At the ML-HSE06 level, Pm on Cu's site in SrCuScSe3 (P21/m) (remark: further charges may be stable; 4f levels left out) shows a (+/0) defect level above the top of the valence band of 1.28 eV.
At the ML-r2SCAN level, As8Ge2B3 (Pmmn, #59) shows a Drude plasma energy ħΩ_p of 2.48 eV.